# A fitted model's guesses for materials that may not exist (not calculations)

According to ML-r²SCAN, RbThPd2Sb2 (P63/mmc, #194) has a DOS at E_F of 0.425 per eV per atom. According to ML-r²SCAN, a (1 0 -2)-oriented surface of Y2IrO6 (P21/c, #14) (from the bulk band edges) has an E_vac − E_CBM of 5.55 eV. According to ML-r²SCAN, La2GdScTe2O4 (P1) (at 300 K) has a median mean free path Λ of thermal energy carriers of 19.3 nm. At the ML-r2SCAN+U level, Ni11Pd3O2F30 (Pm, #6) shows a phonon free energy at 100 K of 54.0 meV atom⁻¹. According to ML-r²SCAN, Hf2Zn4Ni4Ge3 (I4cm, #108) has a spin-orbit-corrected cohesive energy E_coh of 4.01 eV atom⁻¹. At the ML-r²SCAN level, a (1 0 -2)-oriented surface of BaLaBO4 (P21/m, #11) (from the bulk band edges) shows an E_vac − E_CBM of -0.04 eV. According to ML-r2SCAN+rVV10 and r2SCAN, Rb5YSn4Te2S6 (P21) has a mean polar LO phonon energy of 21.4 meV. At the ML-r2SCAN+rVV10 shifted to the HSE06 gap level, Rb2HgPo (P-1) shows a threshold energy for direct absorption of 10 per micrometer of 2.19 eV.